In place of calculations or measurements, all entries below give a machine-learned model's estimate of what the named method would yield. Some random noise has been added.

Here the total binding energy (fully separated minus clustered, neutral charge states throughout) for the vacancy-dopant cluster B2AlV in germanium is given by ML-HSE06 as 0.4 eV.
Our ML-HSE06 estimate of the binding energy (energy released when two neutral defects form a neutral pair) for the Be_Si substitutional defect and Fe substituting for Si on neighbouring sites in Si (Fd-3m) is 1.01 eV.
Applied to the C_Si substitutional defect paired with a single Mo atom replacing Si at nearest-neighbour distance in silicon, ML-HSE06 gives the neutral complex binding energy as 1.0 eV.
In ML-HSE06, the pair binding energy (neutral charge states, negative if unbound) associated with one Co atom in place of a host Ge atom immediately neighbouring interstitial N in SiGe (F-43m) is about 1.3 eV.
The ML-HSE06 prediction for the neutral complex binding energy of the nearest-neighbour configuration of P occupying one Si site and P on the Si sublattice in SiGe, ordered as zinc blende (the real alloy is random) is about 0.3 eV.
Question: For an interstitial Fe atom attached to a complex of one vacancy and one N on adjoining lattice sites in Si (remark: all defects neutral), what is the interstitial trapping energy in ML-HSE06? Answer: 3.67 eV.
The total vacancy-dopant binding energy that ML-HSE06 assigns to the N2Ga2V complex in silicon (remark: all defects neutral) is 7.2 eV.
The interstitial detachment energy (cost of moving the added interstitial far from the cluster, all species neutral) for germanium containing interstitial N attached to the dopant-decorated vacancy S4V, according to ML-HSE06, is about 1.73 eV.
Checked the ML-HSE06 trapping energy (energy released when the neutral cluster binds one more neutral interstitial) for one S atom in an interstitial position held at a vacancy with four P on neighbouring lattice sites in germanium and got 1.6 eV.
ML-HSE06 pair binding strength (energy by which the neutral pair lies below its separate neutral constituents) for a pair of adjacent defects in SiGe (F-43m) comprising one Cr atom in place of a host Si atom and the Li-on-Ge substitution: about 1.9 eV.
Q: What is the ML-HSE06 neutral-pair binding energy (positive when the pair is more stable than its separate neutral parts) for interstitial Pt trapped at a vacancy in Ge? A: 3.2 eV.
Note that the ML-HSE06 pairwise binding energy for a pair of adjacent defects in SiGe (F-43m) comprising Nb at an interstitial site and O at a site normally held by Si (remark: all defects neutral) is 2.65 eV.
